These calculated values have been blurred a little, so none is exact

approximate HSE06 predicts that the F_i-Sn_Hf complex in baddeleyite-type HfO2 (remark: Sn_Hf–F_i(+1) can rearrange into a lower defect; Sn_Hf–F_i(+1) is lower with its parts further apart; Sn_Hf–F_i can rearrange into a lower defect; F_i(+1) can rearrange into a lower defect; F_i can rearrange into a lower defect) has an association energy for Fermi level at the host's own trapped hole's level (positive means attraction) of 0.22 eV. approximate HSE06 predicts that interstitial H next to interstitial H in alpha-quartz SiO2 (P3221) (remark: the host may rearrange around H_i–H_i(-2)) has a (0/2-) defect level above the top of the valence band of 7.26 eV. approximate HSE06 gives the La_Al-Ge_Al complex in alpha-Al2O3 an association energy for neutral defects (positive means attraction) of -0.34 eV. approximate HSE06 predicts that the Y_Hf-Al_Zr complex in ordered Hf0.5Zr0.5O2 (Pc) (long-range-ordered alloy) has an association energy for (Al_Zr–Y_Hf)× formed from Al_Zr× + Y_Hf× (positive means attraction) of 0.8 eV. approximate HSE06 predicts that the V_Si-Ge_Si complex in Si (remark: the host may rearrange around Ge_Si–v_Si(-2)) has a (-/2-) defect level above the top of the valence band of 1.1 eV. approximate r²SCAN gives vanadium migration by the interstitial mechanism in SiC (P63mc) (4H, charge +2, unpaired electrons: 3) an energy barrier for migration within the (0 0 1) plane of 3.45 eV. approximate HSE06 gives the Be_B-As_B complex in cubic BAs (F-43m) a (0/-) defect level above the top of the valence band of 1.62 eV. approximate HSE06 predicts that the Te_P-Te_P complex in GaP has an association energy for Fermi energy at the valence band edge (positive means attraction) of -0.19 eV. approximate HSE06 gives the Hf_Al-Hf_Al complex in AlN an association energy for (Hf_Al–Hf_Al)• formed from Hf_Al× + Hf_Al• (positive means attraction) of 0.92 eV. approximate HSE06 gives the V_N-Cd_Ga complex in GaN a (2+/0) defect level above the top of the valence band of 0.58 eV. approximate HSE06 predicts that the Mg_Ga-Ga_As complex in GaAs has a (-/2-) defect level above the top of the valence band of 0.82 eV. approximate HSE06 predicts that S on O's site next to Si on Ga's site in beta-Ga2O3 (C2/m) (remark: S_O–Si_Ga(+5) has rearranged away from the named sites; S_O–Si_Ga(+5) may not be converged; the host may rearrange around S_O–Si_Ga(+5)) has a (5+/3+) defect level above the top of the valence band of 0.93 eV. approximate HSE06 predicts that Hf on La's site next to Si on La's site in hexagonal La2O3 (P-3m1) (remark: the host may rearrange around Hf_La–Si_La(+5)) has an association energy for (Hf_La–Si_La)••••• formed from Hf_La• + Si_La• + 3 h⁺ (positive means attraction) of 1.33 eV. approximate HSE06 gives the Cl_S-Cl_S complex in zincblende ZnS (F-43m) (remark: the host may rearrange around Cl_S–Cl_S(0)) an association energy for neutral defects (positive means attraction) of 0.54 eV. approximate r²SCAN gives Ge migration by the interstitial mechanism in SnO (P4/nmm) (tetragonal, charge 0) an energy barrier for migration within the (0 0 1) plane of 0.59 eV. approximate HSE06 gives the In_Sn-F_O complex in cassiterite (SnO2) an association energy for (F_O–In_Sn)• formed from F_O• + In_Sn× (positive means attraction) of 0.51 eV.